Machine-learning estimates for real and hypothetical materials (not first-principles results).

Fm-3m Cu(111) on Fd-3m P(111)
functional: ML-r2SCAN+rVV10 with HSE06 band edges
remark: this method failed a lab check
electron barrier: 0.76 eV

cubic Fe (100)/rhombohedral GeSb₂Te₄ (0001) interface
functional: ML-r2SCAN+rVV10 with HSE06 band edges
remark: this method failed a lab check
electron barrier: -0.02 eV

Pm-3m YbIn(100) on Ibam Ba2ZnBi2(011)
functional: ML-r2SCAN+rVV10 with HSE06 band edges
remark: this method failed a lab check
electron barrier: 0.14 eV

cubic LaH₂ (110)/orthorhombic Ca₃SiO (110) interface
functional: ML-r2SCAN+rVV10 with HSE06 band edges
remark: this method failed a lab check
electron barrier: 0.43 eV

CsCl-type NdCd (100)/rhombohedral ZnTiO₃ (0001) interface
functional: ML-r2SCAN+rVV10 with HSE06 band edges
remark: this method failed a lab check; 4f levels left out
electron barrier: 0.50 eV

Pm-3m ZrIr3(100) on R3c LiTaO3(11-20)
functional: ML-r2SCAN+rVV10 with HSE06 band edges
remark: this method failed a lab check
electron barrier: 1.27 eV

P63/mmc Cr2AlC(0001) on Ia-3 Sb2O3(110)
functional: ML-r2SCAN+rVV10 with HSE06 band edges
remark: this method failed a lab check
electron barrier: 1.43 eV

P63mc Ru7B3(11-20) on Cmcm CaPtO3(110)
functional: ML-r2SCAN+rVV10 with HSE06 band edges
remark: this method failed a lab check
electron barrier: 2.00 eV